Task: estimate the ML-r²SCAN result for Tm₂Ni₃Al₁₀ (P4/mbm, #127).
Answer: bare plasma frequency ω_pl 3.2 eV

Q: What does ML-r²SCAN+rVV10 give for the (010) surface of BaZn2As2 (Pnma)?
A: The E_vac − E_VBM is 3.8 eV.

Q: What does ML-r²SCAN give for a Va_Si (q = 0) center in delta-SrSiO₃ (μ_Si at the Si-rich limit)?
A: The E_f is 12.5 eV.

Q: What does ML-r²SCAN+rVV10 give for MgZnSi₂P₄ (I4̄, #82)?
A: The average LTC at 300 K excluding isotope scattering, from r2SCAN Boltzmann transport calculations is 21 W/m·K.

Q: What does ML-r²SCAN give for amorphous SiO₂/HfO₂ with a mixed-oxide dipole layer (75% Po, 25% B) (remark: a learned potential made the glass; this method failed a lab check; the HfO2 is largely crystalline)?
A: The gate threshold voltage shift is -0.89 V.

Q: What does ML-r²SCAN+rVV10 give for the (100) surface of KCa4AsI6 (C2/m)?
A: The E_vac − E_VBM is 4.9 eV.

Q: What does ML-HSE06 give for C₁₂H₈CuN₅Si₂ (P1̄, #2)?
A: The predicted E_g is 3.0 eV.

Task: estimate the ML-HSE06 result for the (100) surface of LaSBr (P4/nmm, #129) (from the bulk band edges).
Answer: E_vac − E_VBM 6.3 eV